Within ML-DFT (r2SCAN), Hf2Ti16CrRuAu2C2 (I4/mmm) is found to have a figure of merit ρ_0λ of 22 ×10⁻¹⁶ Ω m².